Estimates, from a fitted model

# ML-estimated melting temperature [K]; ML-estimated formation enthalpy [eV/at.]
Sr$_4$Ta$_2$O$_9$ | 2226 -3.3
PTa$_2$ | 2617 -0.76
Ca$_2$PdO$_4$ | 1818 -2.2
NiFe$_2$Sn | 1359 -0.10
TlHgBr$_3$ | 511 -0.74
Cr2Rh3SO | 1552 -0.72
P2$_1$2$_1$2$_1$ SrGaF$_5$ | 1044 -3.5
antimony pentabromide (SbBr$_5$) | 317 -0.47